Surrogate-model predictions

ML-estimated r2SCAN gives vacancy-assisted P on Zn sites (with V_Zn) with charge -1 in ZnSe (zinc-blende) a rate-limiting migration barrier of 2.09 eV. ML-estimated HSE06 predicts that a nearest-neighbor pair of Si substituting for Sb and Li replacing a Ga atom in zinc-blende GaSb (space group F-43m) has a binding energy of the pair in charge state -3 of -0.62 eV. ML-HSE06 predicts that Ca occupying one Hf site as a nearest neighbour of Mo at a site normally held by Hf in polar orthorhombic HfO2 (remark: shallow levels aren't counted) has an energy of the +2/0 transition above the valence band top of 0.83 eV. surrogate HSE06 predicts that Ta interstitial, q = 0 in Si3N4 (space group P63/m) (β-phase) has a long-range migration barrier of 1.13 eV. estimated HSE06 gives the nearest-neighbour pair of one Zn atom in place of a host Si atom and B substituting for Si in alpha-quartz SiO2 (space group P3221) (remark: shallow levels aren't counted) a E(+1/0) − E_VBM of 0.23 eV. surrogate HSE06 predicts that a single S atom replacing O directly beside substitutional Si on the Zr site in monoclinic ZrO2 (space group P21/c) (remark: shallow levels aren't counted) has a transition level above valence band (+4/+2) of 1.81 eV. ML-HSE06 predicts that the Sn_Y-Fe_i complex in C-type Y2O3 has a charge-neutral pair binding energy of 1.35 eV. ML-predicted HSE06 predicts that the nearest-neighbour pair of Si occupying one C site and C at an interstitial site in C (space group Fd-3m) has a binding energy (positive if they attract) (Si_C(0) + C_i(-1) → Si_C–C_i(-1)) of 2.11 eV. ML-estimated r2SCAN predicts that mobile interstitial Ba [+2] in Sc2O3 (space group Ia-3) (bixbyite) has a diffusion barrier of 2.19 eV. estimated HSE06 predicts that the first-neighbour pair formed by Si occupying one In site and the N interstitial in InGaZnO4 (space group P2/m) (an ordered alloy) has a binding energy (positive if they attract) (Fermi level at the valence band's top) of -0.14 eV. estimated HSE06 predicts that substitutional Re on the Mo site and substitutional Hf on the Mo site on neighbouring sites in 2H-MoS2 (space group P63/mmc) (remark: shallow levels aren't counted) has a ε(0/-1) referenced to the valence band edge of 0.2 eV. ML-HSE06 gives an aluminum atom occupying a germanium site paired with indium replacing a germanium atom in germanium (remark: shallow levels aren't counted) a -1/-2 charge-state transition energy above the VBM of 0.37 eV. estimated HSE06 predicts that F in place of one P atom beside F in place of one P atom in 3C-GaP has a binding energy evaluated at the valence band's top of -0.68 eV. ML-estimated r2SCAN predicts that Cl hopping via vacancies in Nb (space group Im-3m) (bcc, on Nb's site, paired with a vacancy of Nb) has a migration barrier of 1.15 eV. ML-HSE06 predicts that C occupying one O site with substitutional Sr on the Zr site as its nearest neighbour in HfZrO4 (space group Pc) (an ordered alloy) has a binding energy in the neutral charge state of 5.01 eV. ML-r2SCAN gives Bi on interstitial sites [+1] in MgO (rock-salt) an activation energy for migration of 1.23 eV. ML-predicted HSE06 predicts that Li at an interstitial site and an empty As lattice site on neighbouring sites in ZB GaAs (remark: shallow levels aren't counted) has a (0/-2) level measured from the valence band maximum of 1.24 eV. ML-estimated r2SCAN gives the Pd interstitial [+2] in Y3Al5O12 (garnet) a diffusion barrier of 0.9 eV. ML-predicted HSE06 gives the Be_Si-K_i pair in 4H-SiC (remark: shallow levels aren't counted) a ε(0/-1) referenced to the valence band edge of 0.61 eV. estimated HSE06 gives Be on Al's site next to interstitial O in α-Al2O3 (remark: shallow levels aren't counted) a position of the +2/+1 level above the VBM of 0.5 eV. ML-HSE06 gives Ni on In's site next to interstitial Fe in zinc-blende InP (remark: shallow levels aren't counted) a CBM-referenced depth of ε(+1/0) of 0.8 eV. ML-predicted HSE06 gives P at a Zn site next to a Fe_i interstitial in zinc-blende ZnS (space group F-43m) a binding energy with the Fermi level at mid-gap of 0.3 eV. ML-HSE06 predicts that the Al_La substitutional defect in the first coordination shell of a single C atom replacing O in hexagonal La2O3 has a binding energy (positive if they attract) (Al_La(0) + C_O(+6) → Al_La–C_O(+6)) of 1.64 eV. surrogate HSE06 gives the nearest-neighbour pair of substitutional Na on the In site and the Ti_In substitutional defect in bixbyite In2O3 (space group Ia-3) a binding energy for Na_In(-1) + Ti_In(+1) → Na_In–Ti_In(0) of 0.78 eV.